ML-r2SCAN with HSE06's shift gives amorphous germanium-silicon-arsenic-selenium (13 at.% Ge, 21 at.% Si, 23 at.% As and 43 at.% Se) (remark: a learned potential made the glass; this method failed a lab check) a predicted Tauc-plot optical bandgap of 1.50 eV.

an ML model of a dielectric-dependent hybrid + SOC predicts that the SrHf0.75Ti0.25O3/PbHfO3 interface, strained to BiScO3 (001) (remark: this method failed a lab check) has a valence-band edge of the first layer above that of the second layer of -1.08 eV.

ML-r2SCAN+rVV10 predicts that mercury sulfide (HgS) (P6_3mc) (temperature: 300) has a mean κ_lat at 300 K with no phonon–isotope scattering (r2SCAN phonon BTE) of 0.59 W m-1 K-1.

ML-r2SCAN+rVV10 with HSE06 band edges predicts that the tetragonal PbTiO3(100)/kesterite Cu2ZnSnS4(100) interface has a valence-band edge of the film above that of the substrate of 0.34 eV.